# Predictions of a model fitted to DFT for real and hypothetical materials (not calculations)

Cs2Ta2W9S22 (Amm2) was studied in ML-DD-r²SCANH with spin-orbit coupling, where its predicted band gap Eg equals 2.1 eV.

Within ML-HSE06, Zr7Ni4BiP5 (zirconium nickel bismuth phosphide) (I4/m, #87) is found to have a predicted band gap Eg of 0.0 eV.

Y3GaO6 (yttrium gallium oxide) (R-3, #148) was studied in ML-G0W0 with spin-orbit coupling, where its predicted band gap Eg equals 6.6 eV.

SnP4O12 (C2/m, #12) was studied in ML-HSE06, where its predicted band gap Eg equals 5.8 eV.

Within ML-HSE06, BaLaHf3IrO11 (Pmma) is found to have a predicted band gap Eg of 1.5 eV.

Ga2GeO5 (Pnnm, #58) was studied in an ML model of an optimally tuned hybrid with spin-orbit coupling, where its predicted band gap Eg equals 5.9 eV.

Within ML-HSE06, HfTl8Sn3Hg4O16 (I-42m) is found to have a predicted band gap Eg of 2.0 eV.

Within ML-HSE06, Li2SiB3 (R-3m) is found to have a predicted band gap Eg of 1.7 eV.

CaAg2F8 (I-4) was studied in ML-HSE06, where its predicted band gap Eg equals 3.7 eV.

LaCu2O4 (lanthanum copper oxide) (I4_1/a, #88) was studied in ML-DD-r²SCANH with spin-orbit coupling, where its predicted band gap Eg equals 1.7 eV.

LiGdUF8 (lithium gadolinium uranium fluoride) (I-4, #82) was studied in ML-HSE06, where its predicted band gap Eg equals 3.5 eV.

Within ML-HSE06, ilmenite-type NaMgCl3 is found to have a predicted band gap Eg of 6.9 eV.

Sr9Sb2S6 (P-31m) was studied in ML-HSE06, where its predicted band gap Eg equals 1.0 eV.

Bi2Zn3O6 (bismuth zinc oxide) (C2/m, #12) was studied in ML-HSE06, where its predicted band gap Eg equals 3.3 eV.

Sr2Ca2ErF11 (Fdd2) was studied in ML-HSE06 (remark: 4f levels left out), where its predicted band gap Eg equals 9.3 eV.

Within ML-HSE06, ZnSn3PdSe3 (Ama2) is found to have a predicted band gap Eg of 0.0 eV.

NaCaPO4 (Cmcm) was studied in ML-HSE06, where its predicted band gap Eg equals 6.7 eV.

Within ML-GW (G0W0 from r²SCAN), Cd3Sc2Si3O12 (Ia-3d, #230) is found to have a predicted band gap Eg of 5.6 eV.

Li2La2Mn5B5 (lithium lanthanum manganese boride) (C2/m, #12) was studied in ML-HSE06, where its predicted band gap Eg equals 0.0 eV.

Within ML-evGW0, Tl9Cr6Si2Se2 (P-1, #2) is found to have a predicted band gap Eg of 0.3 eV.

Within ML-PBE0, Ag2HfO3 (P63cm) is found to have a predicted band gap Eg of 3.1 eV.

Within ML-HSE06, BaAu2P4 (barium gold phosphide) (Fddd, #70) is found to have a predicted band gap Eg of 0.6 eV.

Within ML-GW (G0W0 from r²SCAN), NaP (C2/c) is found to have a predicted band gap Eg of 1.8 eV.

LiH3F4 (R-3c) was studied in ML-HSE06, where its predicted band gap Eg equals 10.4 eV.

Li2TlInCuCl6 (P2_12_12_1, #19) was studied in ML-HSE06, where its predicted band gap Eg equals 2.9 eV.

Within ML-HSE06, ScBaAsTe3 (P21/c) is found to have a predicted band gap Eg of 0.9 eV.

Ca(ORb)2 (P2_12_12_1, #19) was studied in an ML model of an optimally tuned hybrid with spin-orbit coupling, where its predicted band gap Eg equals 5.0 eV.

Tl2USnSe4 (thallium uranium tin selenide) (P2/m, #10) was studied in ML-HSE06+D3, where its predicted band gap Eg equals 1.2 eV.

Within ML-HSEsol, HgZn6O7 (mercury zinc oxide) (R3, #146) is found to have a predicted band gap Eg of 1.6 eV.

BaCaNb4O12 (barium calcium niobium oxide) (P4/mmm, #123) was studied in ML-HSE06, where its predicted band gap Eg equals 2.8 eV.

ZnTe4Rh3 (P-4m2, #115) was studied in ML-HSE06, where its predicted band gap Eg equals 0.0 eV.

Within ML-HSE06, Nb5Hg2Te2 (niobium mercury telluride) (I4/mmm, #139) is found to have a predicted band gap Eg of 0.0 eV.